Estimated by a model fitted to DFT

monoclinic zirconium dioxide, Ni-O pair (Ni_i–O_i)
functional: ML-predicted DFT-HSE06
remark: shallow levels aren't counted
transition level above valence band (-1/-2): 3.6 eV

hexagonal gallium nitride, Se on the N site next to vanadium at an interstitial site
functional: ML-predicted DFT-HSE06
remark: shallow levels aren't counted
transition level below conduction band (+1/0): 0.02 eV

CuAu-I ordered InGaAs2, Sn-Y pair (Sn_In–Y_In), an ordered alloy
functional: estimated DFT-HSE06
binding energy (positive if they attract) (between neutral defects): -0.02 eV

tetragonal germania, Zn-vacancy pair (Zn_Ge–V_O)
functional: ML-estimated DFT-HSE06
binding energy (positive if they attract) (Zn_Ge(-1) + v_O(+2) → Zn_Ge–v_O(+1)): 1.75 eV